Machine-learning estimates for materials that may not exist (not simulated directly):

- Cs2NaN3Cl18 (space group P-3): ML-r2SCAN with spin–orbit coupling spin splitting of the valence band 0.0 meV
- BaSr4SnBr12 (space group P-1): ML-r2SCAN with spin–orbit coupling spin splitting of the valence band 0.0 meV
- Rb3As9P2 (space group Pmm2): ML-r2SCAN with spin–orbit coupling spin splitting of the valence band 1.6 meV
- YHIBr (space group R3m): ML-r2SCAN with spin–orbit coupling spin splitting of the valence band 74.0 meV
- CaNbO3F (space group P21/m): ML-r2SCAN with spin–orbit coupling spin splitting of the valence band 0.0 meV
- benitoite-type KCdP3O9: ML-r2SCAN with spin–orbit coupling spin splitting of the valence band 0.1 meV
- Rb2Al2O(YO3)2 (space group C2): ML-r2SCAN with spin–orbit coupling spin splitting of the valence band 1.3 meV
- Ba3TeO6 (space group P21/c): ML-r2SCAN with spin–orbit coupling spin splitting of the valence band 0.0 meV
- AlI2Cl (space group Cm): ML-r2SCAN with spin–orbit coupling spin splitting of the valence band 5.7 meV
- MgSi7C7 (space group P3m1): ML-r2SCAN with spin–orbit coupling spin splitting of the valence band 0.0 meV
- CuY5S8 (space group P-1): ML-r2SCAN with spin–orbit coupling spin splitting of the valence band 0.0 meV
- Cs3Al2SiAgSeS6 (space group I-4): ML-r2SCAN with spin–orbit coupling spin splitting of the valence band 9.9 meV
- KPbPS4 (space group Pna21): ML-r2SCAN with spin–orbit coupling spin splitting of the valence band 1.5 meV
- tetragonal Sr2MgWO6: ML-r2SCAN with spin–orbit coupling spin splitting of the valence band 0.0 meV
- Se20H19F (space group P-1): ML-r2SCAN with spin–orbit coupling spin splitting of the valence band 0.0 meV
- K2Ag2HgCl6 (space group C2/m): ML-r2SCAN with spin–orbit coupling spin splitting of the valence band 0.0 meV